Q: What does ML-r²SCAN give for Ba2Ir4Ge3As (P-4m2)?
A: The imaginary part of the interband dielectric function at 2 eV is 15.